AuAlTe2 in Pccm by ML-r2SCAN+rVV10 → c-axis hole effective mass 0.5 m₀
CrOCl4 in I4, no. 79 by ML-r2SCAN+rVV10 → c-axis hole effective mass 5 m₀
Sr5PoS4 in I4/m, no. 87 by ML-r2SCAN+rVV10 → c-axis hole effective mass 0.9 m₀
LiLaO2 in R-3m, no. 166 by ML-DFT (r2SCAN) → c-axis hole effective mass 1.7 m₀
BaCaZr2N4 in P4mm, no. 99 by ML-DFT (r2SCAN) → c-axis hole effective mass 3 m₀
Bi2MgTiO6 in Pc, no. 7 by ML-r2SCAN+rVV10 → c-axis hole effective mass 4 m₀
C4H6MnO5 in Pna2_1, no. 33 by ML-r2SCAN+U → c-axis hole effective mass 13 m₀
CsSb4N7 in Pnma, no. 62 by ML-DFT (r2SCAN) → c-axis hole effective mass 5 m₀
Tl2SeI2Br4 in I4/m, no. 87 by ML-r2SCAN+rVV10 → c-axis hole effective mass 0.8 m₀
KN3O3 in Fddd, no. 70 by ML-DFT (r2SCAN) → c-axis hole effective mass 14 m₀
CsAgH2 in I-42d, no. 122 by ML-DFT (r2SCAN) → c-axis hole effective mass 1.2 m₀
Lu2SSe2 in Immm by ML-r2SCAN+rVV10 → c-axis hole effective mass 0.9 m₀
Na7LiTh4I21Br3 in R-3, no. 148 by ML-r2SCAN+rVV10 → c-axis hole effective mass 4 m₀
CH4O2Br2 in P2_12_12_1, no. 19 by ML-r2SCAN+rVV10 → c-axis hole effective mass 4 m₀
K2LiGaO3 in Cmme, no. 67 by ML-DFT (r2SCAN) → c-axis hole effective mass 5 m₀
SrBa2Bi2 in P-3m1, no. 164 by ML-r2SCAN+rVV10 → c-axis hole effective mass 0.12 m₀